This document contains no calculations or measurements, only machine-learned estimates of what each named method would give. Some random noise has been added.

ML-predicted HSE06 neutral binding energy (referenced to the two isolated neutral defects, positive if pairing is favoured) for one Ru atom in an interstitial position and a single Zn interstitial in adjacent positions in the SiGe, ordered as zinc blende (the real alloy is random) lattice: 1.0 eV.
If you need the relaxed separation energy per unit area for Nb(110) in contact with corundum-type Al2O3(11-20) across an interface containing 11.2 S atoms per square nanometre (remark: this method failed a lab check: a work of adhesion's change between two substrates), ML-predicted r2SCAN+rVV10 gives 0.36 J/m2.
The relaxed separation energy per unit area for fluorite-type SrF2(111) coated with Au(111), with B impurities at 1.1e15 cm⁻² at the boundary (remark: not checked against measurements), according to ML-predicted r2SCAN, is 0.29 J/m2.
The entry for the TiAl(101)/Al-ended Ti2AlN(0001) (211 MAX structure) interface with 2.8 atoms of F per square nanometre (remark: this method has passed no lab check, and failed one on pairs that react) records the ML-predicted r2SCAN+rVV10 work of separation (relaxed separated slabs minus the joined interface, per unit area, with the impurity on its preferred side) as about 2.1 J/m².
Entry for O at an interstitial site in the interfacial region of amorphous Zr0.6Tm0.4O1.54N0.17/Si(001) (remark: an idealized interface; a learned potential made the glass): ML-predicted r2SCAN bulk-to-interface segregation energy = -1.2 eV.
Going by ML-predicted r2SCAN, the segregation energy per atom (most stable interface position minus a position inside the semiconductor) for P on a host lattice site at the Si(111) face beneath a layer of MgGa2 (remark: an idealized interface) should be -0.9 eV.
